Please note that all values here are machine-learned estimates of the indicated method's results, not actual calculations or measurements. Some random noise has been added.

Next is the NiAl(110)/N-ended ε-Fe2N-type Ta2N(-12-11) boundary decorated with an amount of S equivalent to 0.56 ML (remark: not checked against measurements), where ML-r2SCAN puts the work of separation (relaxed separated slabs minus the joined interface, per unit area, with the impurity on its preferred side) at about 1.16 J/m².
If ML-r2SCAN is used for the amorphous Mg0.8Al0.2O1.1/Si(001) interface with an interstitial Na atom (remark: an idealized interface; a learned potential made the glass), the resulting dopant segregation energy is about -3.2 eV.
Using ML-r2SCAN+rVV10, we find that the relaxed work of separation for CuZn(110) on MgO(110) (rock salt structure) with 2.7e14 Cl atoms per square centimetre trapped beneath the film (remark: this method failed a lab check: a work of adhesion's change between two substrates) is 1.1 J/m².
In ML-HSE06, the complex binding energy (sum of the two neutral formation energies minus that of the neutral pair) associated with the 1NN complex of the Nb interstitial with the O-on-N substitution in cubic BN is 1.85 eV.
ML-r2SCAN+rVV10 puts the relaxed separation work for Al3Sc(111) on Ti-ended TiB2(0001) (aluminium diboride structure) with 1/3 ML of F trapped beneath the film (remark: this method has passed no lab check, and failed one on pairs that react) at about 1.9 J/m².
Turning to the BaGe/Si(111) interface with a single Al interstitial (remark: an idealized interface), the ML-r2SCAN bulk-to-interface transfer energy (dopant energy at the best interface site minus that in the semiconductor) amounts to -1.64 eV.
When Pt at an interstitial site at the junction of V3B2 and Si(111) (remark: an idealized interface) is treated with ML-r2SCAN, the bulk-to-interface transfer energy (dopant energy at the best interface site minus that in the semiconductor) is -2.51 eV.
Density functional theory with ML-HSE06 puts the defect binding energy (pair and separate parts all uncharged, positive means bound) for the nearest-neighbour configuration of the V_O defect and the Mo-on-Hf substitution in HfO2 (P21/c) at about 2.8 eV.
For B substituting for Si at the interface of Zn (hcp) on SiGe(110) (remark: an idealized interface), we find the ML-r2SCAN segregation energy (final minus initial energy as the dopant leaves the semiconductor interior for the best interface site) to be -0.3 eV.
As for one W atom in an interstitial position at the buried interface of ScGe-covered Ge(111) (remark: an idealized interface), the interface segregation energy (lowest-energy interface site minus semiconductor bulk site) with ML-r2SCAN comes out at about -2.4 eV.
Question: For the La_Si substitutional defect adjacent to Pt at an interstitial site in silicon (remark: all defects neutral), what is the binding energy in ML-HSE06? Answer: about 2.4 eV.
Note on the first-neighbour pair formed by the Sr_Y substitutional defect and a single Sb atom replacing O in bixbyite Y2O3: neutral-state binding energy with ML-HSE06 is 1.51 eV.
The ML-HSE06 result for the interstitial trapping energy (energy before capture minus energy after, neutral charge states throughout) of the Al2V cluster in Ge (Fd-3m) after capturing an interstitial F atom is about 3.87 eV.
The short answer is that the ML-r2SCAN interface segregation energy (referenced to the dopant inside the semiconductor, negative if the best interface site attracts it) for a single Zr interstitial at the boundary between Ge(001) and a film of PtAl2 (relaxed from COD 9009032) (remark: an idealized interface) is about -3.10 eV.
Result for an interface holding Cl at an areal density of 7.0 nm^-2 between W(110) and monazite-type LaPO4(010) (remark: this method failed a lab check: a work of adhesion's change between two substrates), ML-r2SCAN+rVV10 level, work of separation (relaxed separated slabs minus the joined interface, per unit area, with the impurity on its preferred side): 0.3 J/m².
